Estimates, from a fitted model

Columns: ML-estimated band gap [electronvolts]; ML-estimated bulk modulus B [gigapascals]; ML-estimated Debye temperature θ_D [K]
Cd3InGaP4: 1.29, 66, 270
cubic ZnNb$_3$NaO$_9$ (I$\bar{4}$3d, no. 220): 3.49, 140, 460
Lu$_{0.55}$Er$_{0.45}$VO$_4$: 3.64, 140, 410
Lu0.88Eu0.12AsO4: 5.46, 150, 410
Ga$_{1.98}$Mn$_{0.02}$O$_3$: 4.74, 190, 560
Cu$_3$CoMn$_3$F$_{20}$: 2.15, 28, 340
Y0.03Ce0.97Li2P2: 0.89, 54, 380
CuB0.3C0.7SNI0.04: 3.56, 43, 280
Sn$_2$CeBeP$_4$: 0.91, 72, 330
TaAg3Se4: 2.26, 22, 140
Li$_2$Cd$_3$Se$_{3.3}$S$_{0.7}$O$_{12}$: 4.81, 45, 280
CrSCl: 1.62, 20, 300
Mg0.03Sr2.97Cr2O8: 1.01, 90, 370
AgZnInS3: 2.25, 60, 240
SnCs$_2$I$_5$Cl: 1.48, 10, 100
RbAs4DyO12: 4.52, 54, 340
In$_4$MgP$_4$Se: 1.59, 63, 280
CsPrSe2: 2.92, 36, 200
triclinic HfCa$_4$N$_4$ (P$\bar{1}$, no. 2): 2.06, 100, 430
Li$_{14}$As$_2$N$_6$O$_3$: 3.81, 72, 650
Lu$_{0.6}$Er$_{0.4}$VO$_4$: 3.64, 140, 410
Li0.61Na0.39BeGaF6 (P-31c): 9.39, 39, 400
SrK$_2$GeS$_4$: 3.76, 27, 240
Sr$_{1.8}$Ba$_{1.2}$Bi$_{1.06}$N$_{0.97}$O$_{0.05}$: 0.84, 40, 200